Surrogate-model predictions

{"compound": "4H-silicon carbide", "system": "N_C–Sb_C", "method": "surrogate HSE06", "pairing energy for neutral pair from neutral constituents (energy cost of separating the pair) [eV]": 0.56}
{"compound": "cassiterite (tin dioxide)", "system": "Mg_Sn–Zn_Sn", "method": "ML-estimated HSE06", "remark": "shallow levels aren't counted", "(+1/0) defect level above the top of the valence band [eV]": 0.26}
{"compound": "cubic yttria", "system": "Ga_Y–Li_i", "method": "ML-predicted HSE06", "pairing energy for (Ga_Y-Li_i)^+2 formed from Ga_Y^+1 + Li_i^+1 (energy cost of separating the pair) [eV]": 0.31}
{"compound": "bulk 2H-tungsten diselenide", "system": "S interstitial migration, neutral charge state", "method": "surrogate HSE06", "migration barrier [eV]": 1.08}